Neural-network predictions

[ML-r²SCAN] AlGa3Zn4Ba2 (space group C2/m): K0 = 51.3 GPa